Machine-learning estimates, not calculations

At the surrogate HSE06 level, a S atom occupying an O site paired with a Co interstitial in θ-Al2O3 shows an energy released by the reaction S_O(+2) + Co_i(+2) → S_O–Co_i(+4) of -1.56 eV.

At the ML-predicted HSE06 level, Ti on the Si sublattice and a single Ga atom replacing C on neighbouring sites in 4H-SiC shows a reaction energy gain for Ga_C(+1) + Ti_Si(0) → Ga_C–Ti_Si(+1) of 0.74 eV.

At the ML-estimated HSE06 level, a nearest-neighbor pair of an extra, interstitial Cl atom and Na replacing an Y atom in cubic Y2O3 (remark: shallow levels aren't counted) shows a thermodynamic charge transition level (0/-1) from the valence band of 1.26 eV.

At the surrogate HSE06 level, the 0 state of interstitially diffusing Ta in GaAs (F-43m) (zinc-blende) shows a diffusion barrier of 1.74 eV.

At the estimated HSE06 level, a single S atom replacing W with the Ge_W substitutional defect as its nearest neighbour in 2H-WS2 (P63/mmc) shows an energy lowering upon pairing, Ge_W(-1) + S_W(0) → Ge_W–S_W(-1) of 0.25 eV.

According to estimated HSE06, Si on Ga's site next to Si on Ga's site in β-Ga2O3 (C2/m) has a binding energy (positive if they attract) (Si_Ga(+1) + Si_Ga(+1) → Si_Ga–Si_Ga(+2)) of -0.3 eV.

At the ML-estimated HSE06 level, migration of interstitial Cr in SiGe (F-43m) (ordered zinc-blende, charge 0) shows a migration barrier of 0.8 eV.

According to ML-HSE06, the Bi_Ge-V_Ge complex in diamond-cubic Ge (Fd-3m) has a binding energy in the neutral charge state of 1.91 eV.

According to estimated HSE06, the first-neighbour pair formed by the Sc_Zn substitutional defect and interstitial Cu in wurtzite ZnO (remark: shallow levels aren't counted) has a ε(+3/+2) above the valence band maximum of 0.35 eV.

At the ML-predicted HSE06 level, Ba on Hf's site next to Be on Hf's site in baddeleyite-type HfO2 shows a stabilization energy of the pair in Ba_Hf(-2) + Be_Hf(-2) → Ba_Hf–Be_Hf(-4) of 0.29 eV.

According to estimated HSE06, a nearest-neighbor pair of a V_Ti vacancy and a P atom occupying an O site in anatase TiO2 (remark: shallow levels aren't counted) has a (+5/+3) level measured from the valence band maximum of 1.64 eV.

At the ML-estimated r2SCAN level, H_int^-1 in GeO2 (P42/mnm) (rutile) shows a migration energy of 0.79 eV.

At the ML-HSE06 level, S replacing an O atom next to a Sc atom occupying a Mg site in MgO (Fm-3m) shows a binding energy, neutral complex from neutral partners of 0.2 eV.

At the ML-predicted r2SCAN level, the Mo interstitial carrying total charge +4 in ZnSe (zinc-blende) shows a migration barrier of 1.38 eV.

According to surrogate HSE06, the Ca_In-Sn_In complex in bixbyite In2O3 (remark: shallow levels aren't counted) has an energy of the +1/0 transition above the valence band top of 0.36 eV.

At the ML-r2SCAN level, Ti_Ga + V_Ga complex in charge state +1 in GaSb (zinc-blende) shows an activation energy for migration of 1.73 eV.

At the estimated HSE06 level, substitutional Al on the C sublattice next to I replacing a C atom in cubic diamond (C) shows a binding energy with pair and constituents neutral of 4.82 eV.

According to surrogate HSE06, the nearest-neighbour configuration of interstitial N and a single In atom replacing Zr in monoclinic ZrO2 (P21/c) has a binding energy of the pair in charge state +1 of 0.82 eV.

According to ML-HSE06, As on Si's site next to interstitial Li in c-Si has a binding energy (positive if they attract) (As_Si(+1) + Li_i(+1) → As_Si–Li_i(+2)) of -0.47 eV.

At the ML-estimated HSE06 level, a vacancy of Ga next to interstitial Cu in wurtzite GaN shows a binding energy for E_F pinned at the conduction band's bottom of 3.9 eV.

At the ML-HSE06 level, Ba on the Sn site paired with Sr on the Sn site in litharge-type SnO shows an equilibrium binding energy at the valence band's top of 0.01 eV.

According to ML-HSE06, silver at a hafnium site paired with a potassium atom at an interstitial site in hafnon, HfSiO4 (remark: shallow levels aren't counted) has a -1/-2 charge-state transition energy above the VBM of 1.77 eV.

At the ML-predicted HSE06 level, N on O's site next to Y on Sr's site in tetragonal SrTiO3 shows a binding energy (positive if they attract) (N_O(-1) + Y_Sr(+1) → N_O–Y_Sr(0)) of -0.06 eV.

According to estimated HSE06, a nearest-neighbor pair of Ti replacing a Si atom and substitutional P on the Si sublattice in Si2N2O (Cmc21) (remark: shallow levels aren't counted) has a transition level above valence band (-1/-2) of 5.33 eV.